Properties predicted by machine learning (not first-principles results)

Calculations on WS2 monolayer/VN (100) with ML-r2SCAN+rVV10 with HSE06 band edges (remark: this method failed a lab check) yield an electron barrier of 0.30 eV. With ML-r2SCAN+rVV10 with HSE06 band edges, we obtain for α-In2Se3 monolayer (tetrahedral In down)/WSi2 (110) (remark: this method failed a lab check) an electron barrier of 0.15 eV. Calculations on ZrSe2 monolayer/TiS2 with ML-r2SCAN+rVV10 with HSE06 band edges (remark: this method failed a lab check) yield an electron barrier of 0.88 eV. Calculations on MoSi2N4 monolayer/HfTe2 with ML-r2SCAN+rVV10 with HSE06 band edges (remark: this method failed a lab check) yield an electron barrier of 1.24 eV. With ML-r2SCAN+rVV10 with HSE06 band edges, we obtain for WSe2 monolayer/AuIn2 (111) (remark: this method failed a lab check) an electron barrier of 0.74 eV. With ML-r2SCAN+rVV10 with HSE06 band edges, we obtain for ZrNCl monolayer/IrTe2 (remark: this method failed a lab check) an electron barrier of 0.45 eV. Calculations on ZrS2 monolayer/Sb (01-12) with ML-r2SCAN+rVV10 with HSE06 band edges (remark: this method failed a lab check) yield an electron barrier of 0.27 eV. Calculations on MoSe2 monolayer/ZrSiTe with ML-r2SCAN+rVV10 with HSE06 band edges (remark: this method failed a lab check) yield an electron barrier of 1.16 eV. With ML-r2SCAN+rVV10 with HSE06 band edges, we obtain for monolayer ZrNCl on Ti(10-11) (remark: this method failed a lab check) an electron barrier of -0.27 eV. Calculations on monolayer ZrS3 on Al(100) with ML-r2SCAN+rVV10 with HSE06 band edges (remark: this method failed a lab check) yield an electron barrier of 0.11 eV. With ML-r2SCAN+rVV10 with HSE06 band edges, we obtain for GeSe monolayer/RuAl (110) (remark: this method failed a lab check) an electron barrier of 0.87 eV. With ML-r2SCAN+rVV10 with HSE06 band edges, we obtain for monolayer InSe on Ta2Se (remark: this method failed a lab check) an electron barrier of 0.06 eV. With ML-r2SCAN+rVV10 with HSE06 band edges, we obtain for WS2 monolayer/NbSe2 (remark: this method failed a lab check) an electron barrier of 1.75 eV. With ML-r2SCAN+rVV10 with HSE06 band edges, we obtain for PtTe2 monolayer/Pd (110) (remark: this method failed a lab check) an electron barrier of 1.04 eV. With ML-r2SCAN+rVV10 with HSE06 band edges, we obtain for h-BN monolayer/Pt (111) (remark: this method failed a lab check) an electron barrier of 3.94 eV. Calculations on WSSe monolayer (S side down)/NbSe2 with ML-r2SCAN+rVV10 with HSE06 band edges (remark: this method failed a lab check) yield an electron barrier of 1.48 eV. With ML-r2SCAN+rVV10 with HSE06 band edges, we obtain for SnO monolayer/IrTe2 (remark: this method failed a lab check) an electron barrier of 2.26 eV. Calculations on monolayer WS2 on TiSe2 with ML-r2SCAN+rVV10 with HSE06 band edges (remark: this method failed a lab check) yield an electron barrier of 1.60 eV. With ML-r2SCAN+rVV10 with HSE06 band edges, we obtain for monolayer PtSe2 on Cd(10-10) (remark: this method failed a lab check) an electron barrier of 0.68 eV. With ML-r2SCAN+rVV10 with HSE06 band edges, we obtain for h-BN monolayer/Sc (0001) (remark: this method failed a lab check) an electron barrier of 1.57 eV. With ML-r2SCAN+rVV10 with HSE06 band edges, we obtain for PtS2 monolayer/Ni (100) (remark: this method failed a lab check) an electron barrier of 1.25 eV. With ML-r2SCAN+rVV10 with HSE06 band edges, we obtain for PbI2 monolayer/RhTe2 (remark: this method failed a lab check) an electron barrier of 0.78 eV. With ML-r2SCAN+rVV10 with HSE06 band edges, we obtain for MoSSe monolayer (S side down)/Cu3Au (111) (remark: this method failed a lab check) an electron barrier of 0.39 eV. With ML-r2SCAN+rVV10 with HSE06 band edges, we obtain for monolayer α-In2Se3 (tetrahedral In down) on Ru(10-10) (remark: this method failed a lab check) an electron barrier of 0.24 eV. With ML-r2SCAN+rVV10 with HSE06 band edges, we obtain for HfSe2 monolayer/Au (111) (remark: this method failed a lab check) an electron barrier of 0.25 eV. Calculations on PtS2 monolayer/Ni (110) with ML-r2SCAN+rVV10 with HSE06 band edges (remark: this method failed a lab check) yield an electron barrier of 1.27 eV. With ML-r2SCAN+rVV10 with HSE06 band edges, we obtain for monolayer PbI2 on ZrSiTe (remark: this method failed a lab check) an electron barrier of 0.71 eV. With ML-r2SCAN+rVV10 with HSE06 band edges, we obtain for Bi2Te3 monolayer/TaC (100) (remark: this method failed a lab check) an electron barrier of -0.88 eV. Calculations on monolayer SnS2 on Sn(101) with ML-r2SCAN+rVV10 with HSE06 band edges (remark: this method failed a lab check) yield an electron barrier of 0.19 eV. Calculations on WSi2N4 monolayer/Pt3Sn (111) with ML-r2SCAN+rVV10 with HSE06 band edges (remark: this method failed a lab check) yield an electron barrier of 1.56 eV. With ML-r2SCAN+rVV10 with HSE06 band edges, we obtain for ZrNCl monolayer/Zn (10-10) (remark: this method failed a lab check) an electron barrier of 0.21 eV. Calculations on MoSSe monolayer (Se side down)/Rh (100) with ML-r2SCAN+rVV10 with HSE06 band edges (remark: this method failed a lab check) yield an electron barrier of 1.04 eV.